{"compound": "calcium chloride(001) slab", "space_group": "Pnma", "method": "ML-DFT-r2SCAN", "surface energy σ [J/m²]": 0.3}